## interface between CuS and AlGaN<sub>2</sub>(0001)
ML-DFT-r2SCAN results
interfacial energy: 1.33 J/m2